Output of a DFT surrogate for possibly hypothetical materials

Crystal	Functional	Remark	Hole barrier from the first layer into the second [eV]
Al0.375Ga0.625As0.3125P0.375Sb0.3125/Si0.96875Sn0.03125 on InP(001)	ML-HSE06 + spin-orbit coupling	this method failed a lab check	0.0
GaAs0.1875Sb0.8125/In0.0625Ga0.9375As on GaAs(001)	ML-HSE06 + spin-orbit coupling	this method failed a lab check	1.0
interface of Si0.21875Ge0.78125 with Zn (substrate: Ge(001))	ML-HSE06 + spin-orbit coupling	this method failed a lab check	0.7
interface of AlP0.6875Sb0.3125 with Al0.875Ga0.125As (substrate: GaAs(001))	ML-HSE06 + spin-orbit coupling	this method failed a lab check	0.3
interface of Zn0.375Mg0.625S0.1875Te0.8125 with Zn0.625Mg0.375S0.25Te0.75 (substrate: GaSb(001))	ML-HSE06 + spin-orbit coupling	this method failed a lab check	-0.1
interface of AlSb with Al0.375Ga0.625Sb (substrate: InP(001))	ML-HSE06 + spin-orbit coupling	this method failed a lab check	-0.3
interface of In0.3125Ga0.6875N with Al0.75Ga0.25N (substrate: ZnO(0001))	ML-HSE06 + spin-orbit coupling	this method failed a lab check	0.6
GaSb/Al0.5625Ga0.4375As0.375Sb0.625 on InP(001)	ML-HSE06 + spin-orbit coupling	this method failed a lab check	0.6
interface of GaAs0.875Sb0.125 with Cd0.625Mg0.375S (substrate: InP(110))	ML-HSE06 + spin-orbit coupling	this method failed a lab check	2.0
interface of GaAs0.625P0.375 with In0.1875Al0.8125As (substrate: InP(001))	ML-HSE06 + spin-orbit coupling	this method failed a lab check	0.5
interface of Si with Si0.15625Ge0.84375 (substrate: Si0.25Ge0.75(001))	ML-HSE06 + spin-orbit coupling	this method failed a lab check	-0.5
interface of InP with In0.1875Al0.8125As (substrate: InAs(001))	ML-HSE06 + spin-orbit coupling	this method failed a lab check	-0.1
interface of Al0.1875Ga0.8125As0.1875P0.8125 with InAs (substrate: In0.0625Ga0.9375As(001))	ML-HSE06 + spin-orbit coupling	this method failed a lab check	-0.6
interface of Al0.0625Ga0.9375Sb with In0.25Al0.75As0.1875Sb0.8125 (substrate: GaSb(001))	ML-HSE06 + spin-orbit coupling	this method failed a lab check	0.4
In0.0625Al0.4375Ga0.5N/In0.1875Al0.5Ga0.3125N on Mg0.125Zn0.875O(0001)	ML-HSE06 + spin-orbit coupling	this method failed a lab check	-0.1
Hg0.0625Mg0.9375Se/CdS0.6875Se0.25Te0.0625 on In0.5Al0.5As(001)	ML-HSE06 + spin-orbit coupling	this method failed a lab check	-0.5
Si0.6875Ge0.3125/In0.3125Al0.6875P on Ge(001)	ML-HSE06 + spin-orbit coupling	this method failed a lab check	0.8
interface of GaAs with In0.4375Al0.5Ga0.0625P (substrate: InP(001))	ML-HSE06 + spin-orbit coupling	this method failed a lab check	0.7
interface of CdS0.8125Se0.1875 with In0.3125Ga0.6875As (substrate: In0.375Al0.625As(001))	ML-HSE06 + spin-orbit coupling	this method failed a lab check	-1.2
interface of Al0.9375Ga0.0625As with In0.6875Ga0.3125P (substrate: GaP0.5Sb0.5(001))	ML-HSE06 + spin-orbit coupling	this method failed a lab check	0.0
In0.5Al0.5As/InAs0.125P0.875 on GaSb(001)	ML-HSE06 + spin-orbit coupling	this method failed a lab check	0.1
Al0.5625Ga0.4375N/ZnO on ZnO(10−10)	ML-HSE06 + spin-orbit coupling	this method failed a lab check	-0.3
interface of In0.1875Al0.6875Ga0.125As0.375P0.625 with AlAs (substrate: GaAs(110))	ML-HSE06 + spin-orbit coupling	this method failed a lab check	-0.1
Ge/Si0.59375Ge0.40625 on Ge(110)	ML-HSE06 + spin-orbit coupling	this method failed a lab check	0.4